CaScGaO4 [Pnma] by ML-r2SCAN => electron m* (∥ c) 0.5 m_0